Estimates, from a fitted model

For each compound: ML-estimated band gap [eV]; ML-estimated rigidity modulus [GPa]; ML-estimated Debye temperature [K]; ML-estimated bulk modulus [GPa]
Rb2Tl2GeS4: 2.6 8.6 140 19
GaSb0.99N0.01: 0.59 33.7 270 57
MoTe1.87Se0.13: 0.9 29.9 210 42
CsBiTe2: 0.54 14.4 150 26
Zn0.2In0.8Ga2Se4: 2.3 20.6 230 39
ZrGa2HgSe5S: 1.9 19.1 200 36
Cs0.95Rb0.05GaS3: 2.9 9.5 180 18
Sb2Se1.45S1.55: 1.4 15.3 190 29
SmS2 (C2/m): 2.0 42.2 310 80
Sn0.57Hg0.43S (tin mercury sulfide): 1.4 15.4 170 29
Zr3GaBrO7: 4.6 57 440 130
KSiNO: 5.5 47.1 540 80
YCsTe2 (yttrium cesium telluride): 2.5 17.3 170 29
Bi0.8Sb1.2Te2S: 0.32 19.6 180 42
Rb2PSe3: 2.5 7.2 140 15
CeCsO8Te3: 2.8 20.4 230 36
RbSiCl5: 6.7 5.2 170 10
Bi1.7Sb0.3S3: 1.2 18.5 190 36
aluminum iodate (Al(IO3)3): 4.3 24.9 280 37
TlNa0.05Ag0.95Se (thallium sodium silver selenide): 0.8 12.1 130 38
Cs0.85Rb0.15SbTe2: 0.57 9.6 130 18
NH2.9Li0.1: 5.9 10.3 430 13
TlSbF5.76V0.24: 3.1 7.7 160 16
Li3VS4 (lithium vanadium sulfide): 2.2 9.7 280 23